Machine-learning estimates for real and hypothetical materials (not first-principles results)

[ML-DFT (r2SCAN)] LaZnGaGe2 (P3m1): colour CIELAB (L*) = 75.4
[ML-DFT (r2SCAN)] AgNiAsO4 (I-4): strongest infrared line's intensity = 1248 km/mol
[ML-DFT (r2SCAN)] YAu2GaAl (R-3): cohesive energy = 4.22 eV/atom
[ML-DFT (r2SCAN)] Ti6AlIn (P2/c): interband ε2 (1.25 eV) = 33.7
[ML-r²SCAN+SOC] K4SrMgSi2O8 (Pna21): valence spin splitting coefficient α = 0.0529 eV Å
[ML-r²SCAN+rVV10] C2H6O2S (Cmcm), at 300 K: frequency below which heat is carried (90%) = 172 cm-1
[ML-hybrid DFT (HSE06)] RbZn2(HPO4)(PO4) (P-1), Cl on O's site (remark: further charges may be stable): transition level below conduction band (0/-1) = 2.32 eV
[ML-r²SCAN+rVV10] MgBaSn2P4 (I-4): vibrational free energy (200 K) = 13.5 meV/atom